ML-r²SCAN+U and HSE06 predicts that Sr$_{15}$Mn$_2$B$_7$I$_7$O$_{21}$F$_6$ (P4/nmm) has a highest polar longitudinal frequency of 1373 cm-1.
ML-DFT-HSE06 predicts that ordered CsGa$_2$SbAs$_{1.5}$P$_{0.5}$ (I4$_1$/amd) has a predicted least direct gap with spin-orbit coupling of 0.7 eV.